Neural-network predictions.

hexagonal SrGa3As3 (space group P6_3/mmc, #194) by ML-DFT (r2SCAN) => estimated energy band gap 0.11 eV
glassy Ge4Te36Se60 (at.%) by ML-r²SCAN+rVV10 (remark: a learned potential made the glass) => Young's modulus (Y) 15.5 GPa
PtTe2 monolayer contacted by ZrTe2 by ML-r²SCAN+rVV10 with HSE06 band edges (remark: this method failed a lab check) => barrier height Φ_Bn 0.88 eV
monoclinic CuCrO4 (cupric chromate) (space group P2_1, #4), (1 0 -1) slab by ML-DFT (r2SCAN) => surface energy γ 0.32 J m⁻²
KNbS2 (space group Pm) by ML-DFT (r2SCAN) => electronic contribution to the dielectric constant from r2SCAN 10.5
cubic V3Sb(111)/NiZrO3(100) [Pm-3m] contact by ML-r²SCAN+rVV10 with HSE06 band edges (remark: this method failed a lab check) => barrier height Φ_Bn 1.01 eV
tetragonal Y6Fe3Te5Se2 (space group P4/m, #83) by ML-hybrid DFT (HSE06) => estimated energy band gap 0.00 eV
BeAlF5 (space group C2/c) by ML-DFT (r2SCAN) => formation enthalpy -3.65 eV/atom
Fm-3m CoSi2(111) on P6/mmm YAl2(0001) by ML-r²SCAN+rVV10 (remark: this method failed a lab check) => work of separation per unit area 3.00 J m⁻²
orthorhombic Ta2V3Sn5W2C6 (space group Amm2, #38) by ML-DFT (r2SCAN) => formation enthalpy -0.27 eV/atom
hexagonal Zr3GaB4 (space group P6_3/mmc, #194) by ML-DFT (r2SCAN) => bulk modulus 178 GPa
orthorhombic Ti4Rh9Pt7 (space group Pmm2, #25) by ML-DFT (r2SCAN) => bulk modulus 260 GPa